Estimates, from a fitted model

Table. ML-estimated Young's modulus [GPa].
YbV2 = 70
V2.39Ti0.61 = 99
Mn6P = 189
Sc2Te0.18O2.82 = 199
GdTa4Al5 = 205
Cmmm Ir2AlP2 = 190
BaGeSb2 = 42.0
TaC2 = 527
Cr0.99Gd0.01 = 267
Fm-3m Li4Ti6Ge7N3 = 188
Ga0.15Fe0.85 = 187
Nb8B11 = 504
AlB2I2 = 41.4
Li3CaMg2N3 = 165
MnBi2PtS6 = 59
H7InC6Br4 = 11.6